Estimates, from a fitted model

# ML-estimated thermal conductivity [W/(m K)]; ML-estimated bulk modulus K [GPa]
Sb1.92Bi0.08S3 1.00, 28.9
CoLaOSe 2.55, 75
Ca1.008Mg0.984Fe0.005Mn0.0012Sr0.0018C2O6 5.6, 98
Cs2SiSe3 0.64, 14.0
GaGd7Cl12 (R-3, #148) 1.02, 36.5
BiSrLi 2.24, 33.7
Y4Si1.5Ge1.5O12 (I-43d, #220) 3.55, 153
ZnAs0.23P1.77Sn 3.93, 69